Values estimated by a neural network.

Within ML-r2SCAN+rVV10, KAl3As2Se2S3 in I-4m2 (temperature: 300) is found to have a mean lattice thermal conductivity with one isotope of each element at 300 K by the Boltzmann equation in r2SCAN of 2.96 W/(m K). Within ML-r2SCAN+rVV10 with HSE06 band edges, PtTe2/1L MoSe2 (remark: this method failed a lab check) is found to have an electron barrier of 0.62 eV. Within ML-DFT-r2SCAN, the crystalline HfTiC2/a-ZrO2 interface, with 7 O/nm² at the interface (remark: a learned potential made the glass) is found to have a unrelaxed work of separation of 3.42 J/m². the Zn3Mo/a-SiO2 interface was studied in ML-DFT-r2SCAN (remark: a learned potential made the glass; this method failed a lab check), where its effective work function equals 3.98 eV. Within ML-DFT-r2SCAN, La9Al6Ag10Pt5 in Cmcm is found to have a plasma frequency of 2.22 eV. Oxygen on the phosphorus site in Li3P7 in P212121 (under the most favorable growth conditions for the defect) was studied in ML-r2SCAN with HSE06 band edges (remark: further charges may be stable), where its formation energy with Fermi level in mid gap equals 2.37 eV. Within an ML model of a learned potential, glassy Si0.42Ta0.34Sc0.24OxNy (N/(N+O) = 0.23) is found to have a density of 4.84 g/cm³. Within ML-DFT-HSE06, PuNpZn2Ni2O12 in R-3m is found to have an estimated band gap of 1.82 eV. Interstitial H in GaGeTe in R-3m (in the growth that favours it most) was studied in ML-r2SCAN+rVV10 with HSE06 band edges (remark: further charges may be stable), where its formation energy with Fermi level in mid gap equals 1.56 eV. Within ML-r2SCAN+rVV10, amorphous Ti33B31Mg19Al17 oxynitride with 17% N (remark: a learned potential made the glass) is found to have a Young's modulus of 112 GPa. Within ML-DFT-r2SCAN, Ti2WSi2 in P4/mbm is found to have a formation energy of -0.68 eV per atom. Within ML-r2SCANh, Ra2Sr5Tl4O12 in Cm is found to have an electronic permittivity of 4.53. Na6Cd3Pb2IBrO10 in Cm was studied in ML-r2SCAN+rVV10, where its formation energy equals -1.32 eV per atom. Within ML-DFT-r2SCAN, the CoMg/a-HfO2 interface, with 4.5 O/nm² at the interface (remark: a learned potential made the glass) is found to have a unrelaxed work of separation of 3.33 J/m². palladium containing dissolved barium at 750 kelvin was studied in ML-DFT-r2SCAN, where its free energy of segregation to grain boundaries equals -1.40 eV. Within ML-r2SCAN+rVV10, glassy Si0.74P0.18Al0.08O2.05 (remark: a learned potential made the glass) is found to have a Young's modulus of 64 GPa. CuAu(101) on MoC(10−10) (tungsten carbide structure) was studied in ML-r2SCAN+rVV10 (remark: this method failed a lab check), where its work of separation equals 2.95 J/m². glassy Ge46Si11Te43 was studied in ML-r2SCAN+rVV10 (remark: a learned potential made the glass), where its formation energy equals 0.09 eV/atom. Within ML-DFT-r2SCAN, Th8CuNi4 in I4/m is found to have an estimated band gap of 0.00 eV. SrCa2Pd7B2 in R-3m was studied in ML-DFT-r2SCAN, where its plasma frequency equals 2.79 eV. Within ML-r2SCAN+rVV10 with HSE06 band edges, Pnma Sb2Se3 (100) covered by P4/nmm SnO (001) is found to have a valence offset (film less substrate) of 0.95 eV. glassy Ti0.6Si0.32Y0.08OxNy (N/(N+O) = 0.06) was studied in ML-DFT-r2SCAN (remark: a learned potential made the glass), where its formation energy equals -2.88 eV/atom. Within ML-DFT-r2SCAN, Ta5Ti3Nb3W in Pm-3n is found to have a bulk modulus of 173 GPa. amorphous La63Si37 oxide was studied in ML-r2SCAN+rVV10 (remark: a learned potential made the glass), where its formation energy equals -3.53 eV/atom.